Surrogate-model predictions

| crystal | symmetry | case | functional | binding energy (positive if they attract) (Fermi level at the conduction band's bottom) [eV] |
|---|---|---|---|---|
| zinc-blende gallium monoarsenide | F4̄3m | Ni substitutional on Ga adjacent to a Cd substitutional on Ga | ML-estimated hybrid DFT (HSE06) | -0.24 |